Estimates for ideal, clean interfaces

We ran ML-predicted r²SCAN+rVV10 on the CoAl(110)–NbC(001) interface (remark: this method has passed no lab check, and failed one on pairs that react) and found that its W_sep is 2.7 J m⁻².
When P42/mnm IrO2(110) on Fm-3m Al(100) is calculated with ML-predicted r²SCAN+rVV10, the W_sep is 4 J m⁻².
When a tetragonal SnO(001)/cubic AlP(110) stack is calculated with ML-predicted r²SCAN+rVV10, the W_sep is 0.5 J m⁻².
We ran ML-predicted r²SCAN+rVV10 on the Al(111)–TiC(110) interface (remark: this method has passed no lab check, and failed one on pairs that react) and found that its W_sep is 3.8 J m⁻².